Approximate values from a learned model for materials that may not exist (not simulated directly):

[ML-HSE06 + SOC] Ge0.125Sn0.875/InP heterojunction on GaAs(001): estimated second layer's gap = 1.37 eV
[ML-HSE06 + SOC] In0.125Al0.5Ga0.375N/In0.3125Al0.3125Ga0.375N heterojunction on GaN(0001): estimated second layer's gap = 2.58 eV
[ML-HSE06 + SOC] InP/Cd0.375Zn0.625Se heterojunction on In0.125Al0.875As(001): estimated second layer's gap = 1.84 eV
[ML-HSE06 + SOC] GaN/Mg0.25Zn0.75O on ZnO(10−10): estimated second layer's gap = 3.18 eV
[ML-HSE06 + SOC] In0.1875Ga0.8125As0.5625P0.4375/AlAs heterojunction on Al0.1875Ga0.8125P(001): estimated second layer's gap = 1.58 eV
[ML-HSE06 + SOC] AlN/In0.125Al0.4375Ga0.4375N heterojunction on In0.375Ga0.625N(0001): estimated second layer's gap = 3.03 eV
[ML-HSE06 + SOC] GaSb/In0.875Ga0.125As0.3125P0.6875 heterojunction on InP(001): estimated second layer's gap = 1.05 eV
[ML-HSE06 + SOC] Ga0.9375Al0.0625As/Al0.8125In0.1875P heterojunction on GaAs(001): estimated second layer's gap = 2.02 eV
[ML-HSE06 + SOC] Ga0.875Al0.125P/Ga0.6875In0.3125P heterojunction on GaAs(001): estimated second layer's gap = 1.96 eV
[ML-HSE06 + SOC] Ga0.875In0.125As/Ga0.3125Al0.6875As heterojunction on AlAs0.8125Sb0.1875(001): estimated second layer's gap = 1.80 eV
[ML-HSE06 + SOC] In0.1875Al0.0625Ga0.75N/In0.3125Al0.6875N on GaN(10−10): estimated second layer's gap = 3.01 eV
[ML-HSE06 + SOC] ZnS0.3125Se0.5Te0.1875/Mg0.8125Hg0.1875S heterojunction on Ge(110): estimated second layer's gap = 3.18 eV